# Values estimated by a neural network (not simulated directly)

ML-r2SCAN+rVV10 with HSE06 band edges run on SmSI(0001)/cubic CdSe(100) heterointerface (remark: 4f levels left out) finished: valence-band offset (SmSI minus CdSe) = -1.27 eV
ML-r2SCAN+rVV10 with HSE06 band edges run on Na2S5(011)/KBr(100) heterointerface, fit 2 finished: valence-band offset (Na2S5 minus KBr) = 1.40 eV
ML-r2SCAN+rVV10 with HSE06 band edges run on Cm AlGa3N4(010) [wurtzite (11-20)] on P41212 SiO2(100) finished: valence-band offset (AlGa3N4 minus SiO2) = 1.96 eV
ML-r2SCAN+rVV10 with HSE06 band edges run on RuAl2(111)/MgSb2O6(001) heterointerface, fit 2 finished: valence-band offset (RuAl2 minus MgSb2O6) = 3.47 eV
ML-r2SCAN+rVV10 with HSE06 band edges run on Ag2BaS2(10-11)/MoSe2(0001) heterointerface finished: valence-band offset (Ag2BaS2 minus MoSe2) = 0.34 eV
ML-r2SCAN+rVV10 with HSE06 band edges run on Ag2O3(010)/GaSb(110) heterointerface finished: valence-band offset (Ag2O3 minus GaSb) = -1.47 eV
ML-r2SCAN+rVV10 with HSE06 band edges run on BAs(110)/rhombohedral InSe(0001) heterointerface finished: valence-band offset (BAs minus InSe) = 0.28 eV
ML-r2SCAN+rVV10 with HSE06 band edges run on SrBi2O4(100)/CdCN2(11-20) heterointerface finished: valence-band offset (SrBi2O4 minus CdCN2) = -0.73 eV
ML-r2SCAN+rVV10 with HSE06 band edges run on Co3O4(100)/AlAs(100) heterointerface finished: valence-band offset (Co3O4 minus AlAs) = -1.23 eV
ML-r2SCAN+rVV10 with HSE06 band edges run on P-42m AgIn5Se8(001) on R3m BaTiO3(11-20) finished: valence-band offset (AgIn5Se8 minus BaTiO3) = 1.31 eV
ML-r2SCAN+rVV10 with HSE06 band edges run on Sr4As2O(101)/RbNdSe2(10-11) heterointerface (remark: 4f levels left out) finished: valence-band offset (Sr4As2O minus RbNdSe2) = 1.64 eV
ML-r2SCAN+rVV10 with HSE06 band edges run on SrZn2P2(0001)/Sr3V2O8(0001) heterointerface finished: valence-band offset (SrZn2P2 minus Sr3V2O8) = 3.28 eV
ML-r2SCAN+rVV10 with HSE06 band edges run on hexagonal Si3N4(11-20)/Tb2O2Te(101) heterointerface (remark: 4f levels left out) finished: valence-band offset (Si3N4 minus Tb2O2Te) = -1.76 eV
ML-r2SCAN+rVV10 with HSE06 band edges run on I41/a ZrGeO4(001) on Cm ScAl3N4(010) [wurtzite (11-20)] finished: valence-band offset (ZrGeO4 minus ScAl3N4) = -1.57 eV
ML-r2SCAN+rVV10 with HSE06 band edges run on Ge(110)/RbHoS2(10-14) heterointerface (remark: 4f levels left out) finished: valence-band offset (Ge minus RbHoS2) = 1.98 eV
ML-r2SCAN+rVV10 with HSE06 band edges run on SnSe(100) [Pnma]/InP(111)B heterointerface finished: valence-band offset (SnSe minus InP) = 0.03 eV
ML-r2SCAN+rVV10 with HSE06 band edges run on Ca3BiN(100)/Sc2Te3(001) heterointerface finished: valence-band offset (Ca3BiN minus Sc2Te3) = 0.56 eV
ML-r2SCAN+rVV10 with HSE06 band edges run on Fm-3m SrF2(110) on Fm-3m Cs2SnCl6(110) finished: valence-band offset (SrF2 minus Cs2SnCl6) = -0.83 eV
ML-r2SCAN+rVV10 with HSE06 band edges run on Ba2ZrS4(001)/Ge(111) heterointerface, fit 2 finished: valence-band offset (Ba2ZrS4 minus Ge) = -2.05 eV
ML-r2SCAN+rVV10 with HSE06 band edges run on Pm-3m CsPbCl3(100) on Pnma PbBr2(001) finished: valence-band offset (CsPbCl3 minus PbBr2) = 1.80 eV
ML-r2SCAN+rVV10 with HSE06 band edges run on I4/mmm Li2CN2(101) on P3221 SiO2(10-11), fit 2 finished: valence-band offset (Li2CN2 minus SiO2) = 2.81 eV
ML-r2SCAN+rVV10 with HSE06 band edges run on I-42d AgInSe2(110) on C2/c Bi2Se3O10(110) finished: valence-band offset (AgInSe2 minus Bi2Se3O10) = 2.57 eV
ML-r2SCAN+rVV10 with HSE06 band edges run on La2O2Te(102)/Cu2ZnGeS4(110) heterointerface, fit 2 finished: valence-band offset (La2O2Te minus Cu2ZnGeS4) = 0.86 eV
ML-r2SCAN+rVV10 with HSE06 band edges run on SrGd2O4(001)/Sb2Te2Se(0001) heterointerface (remark: 4f levels left out) finished: valence-band offset (SrGd2O4 minus Sb2Te2Se) = -1.68 eV
ML-r2SCAN+rVV10 with HSE06 band edges run on BaS3(100)/trigonal Pr2O3(0001) heterointerface (remark: 4f levels left out) finished: valence-band offset (BaS3 minus Pr2O3) = 1.13 eV
ML-r2SCAN+rVV10 with HSE06 band edges run on Pmn21 AgCu2PS4(110) on Fd-3m Si(100) finished: valence-band offset (AgCu2PS4 minus Si) = -0.56 eV
ML-r2SCAN+rVV10 with HSE06 band edges run on NaI(100)/PdSe(001) [P42/m] heterointerface finished: valence-band offset (NaI minus PdSe) = -1.15 eV
ML-r2SCAN+rVV10 with HSE06 band edges run on K2S(111)/CsN3(110) heterointerface finished: valence-band offset (K2S minus CsN3) = 1.21 eV
ML-r2SCAN+rVV10 with HSE06 band edges run on HgCdO2(11-1)/Ge2Sb2Te5(0001) heterointerface finished: valence-band offset (HgCdO2 minus Ge2Sb2Te5) = -1.34 eV
ML-r2SCAN+rVV10 with HSE06 band edges run on Bi2In4S9(001)/SiS2(010) heterointerface finished: valence-band offset (Bi2In4S9 minus SiS2) = 0.91 eV
ML-r2SCAN+rVV10 with HSE06 band edges run on Cu2ZnSnS4(100)/SrBr2(001) heterointerface finished: valence-band offset (Cu2ZnSnS4 minus SrBr2) = 1.35 eV
ML-r2SCAN+rVV10 with HSE06 band edges run on MgF2(100)/Ca2SnO4(010) heterointerface finished: valence-band offset (MgF2 minus Ca2SnO4) = -2.85 eV